Estimated by a model fitted to DFT

estimated r2SCAN+rVV10 gives the KPrS2(10-14)/Pr2O2Te(103) interface an ideal work of separation of 0.9 J/m2.

estimated r2SCAN+rVV10 predicts that the PtGe2(101)/rock-salt NbN(100) interface has an ideal work of separation of 1.9 J/m2.

estimated r2SCAN+rVV10 predicts that the trigonal Pr2O3(0001)/TlBr(110) interface has an ideal work of separation of 0.6 J/m2.

estimated r2SCAN+rVV10 gives the SrRuO3(010)/RbGeI3(110) interface (remark: this method failed a lab check: work of separation) an ideal work of separation of 0.5 J/m2.

estimated r2SCAN+rVV10 predicts that the IrSi(011)/BaSiO3(001) interface (remark: this method failed a lab check: work of separation) has an ideal work of separation of 1.5 J/m2.

estimated r2SCAN+rVV10 gives the TiN(100)/PaN(100) interface an ideal work of separation of 2 J/m2.

estimated r2SCAN+rVV10 predicts that the TiN(100)/TaS2(0001) interface has an ideal work of separation of 1.7 J/m2.

estimated r2SCAN+rVV10 predicts that the Sr3Ti2O7(001)/CuFeO2(01-12) interface has an ideal work of separation of 0.9 J/m2.

estimated r2SCAN+rVV10 predicts that the A15 W(110)/AlF3(10-14) interface (remark: this method failed a lab check: work of separation) has an ideal work of separation of 1.1 J/m2.

estimated r2SCAN+rVV10 gives the MoSi2(101)/monoclinic Ga2O3(100) interface (remark: this method failed a lab check: work of separation) an ideal work of separation of 1 J/m2.

estimated r2SCAN+rVV10 gives P63/mcm Ti5Si3(10-11) on P21/c Ba2Bi2O5(10-1) (remark: this method failed a lab check: work of separation) an ideal work of separation of 2.1 J/m2.

estimated r2SCAN+rVV10 predicts that the Pd3S(111)/V(110) interface has an ideal work of separation of 4.2 J/m2.